Estimated by a model fitted to DFT

formula & symmetry & system & functional & remark & result \\
\hline
4H-carborundum & - & B at the Si position neighboring Sr at the C position & estimated hybrid DFT (HSE06) & shallow levels aren't counted & transition level above valence band (+3/+1) 0.67 eV \\
2H-moly disulfide & P63/mmc, No. 194 & As at the S position neighboring P at the S position & estimated hybrid DFT (HSE06) & shallow levels aren't counted & transition level above valence band (-1/-2) 0.76 eV \\
cubic Y2O3 & Ia-3 & F on O's site next to interstitial Mn & surrogate hybrid DFT (HSE06) & shallow levels aren't counted & transition level above valence band (-1/-2) 5.37 eV \\
zinc-blende ZnS & F-43m & Hf on Zn's site next to Mg on Zn's site & ML-estimated hybrid DFT (HSE06) & shallow levels aren't counted & transition level above valence band (+1/0) 2.58 eV \\
beta-trisilicon tetranitride & P63/m, No. 176 & Cd at the Si position neighboring a Si self-interstitial & ML-predicted hybrid DFT (HSE06) & shallow levels aren't counted & transition level above valence band (0/-1) 4.42 eV \\
monoclinic hafnium(IV) oxide & - & Ca at the Hf position neighboring Re at the Hf position & ML-estimated hybrid DFT (HSE06) & shallow levels aren't counted & transition level above valence band (+1/0) 2.38 eV \\
C & Fd-3m & interstitial H next to interstitial Ni & estimated hybrid DFT (HSE06) & shallow levels aren't counted & transition level above valence band (0/-1) 4.03 eV \\
alpha-quartz silicon(IV) oxide & - & Cr in an interstitial position neighboring F in an interstitial position & ML-predicted hybrid DFT (HSE06) & shallow levels aren't counted & transition level above valence band (+1/0) 3.84 eV \\